Estimates, from a fitted model

Each compound, then its ML-estimated static dielectric constant
Mo2O6Sn = 18.6
Ba3Mo2O9 = 13.7
ordered Rb0.5K0.5AuMo2O8 = 9.7
La2Sn3Rh2O12 = 15.8
cubic Hf0.85Nd0.15O1.943 (Fm-3m) = 22.3
Ba3CaMo2O9 = 23.8
monoclinic RbEuH2C2SO9 (P21/c) = 6.9
NaZnAsS4 = 8.8
potassium gallium disulfide = 8.5
Na2CaTiO4 (Fm-3m) = 13.0
NbO6SmSr2 = 30.4
Pr2MgHfO6 = 22.6
Ti3Er2O9 = 41.4
LaHSO5 = 9.6
Zr3SnO8 = 22.2
CrZnSe4 = 14.1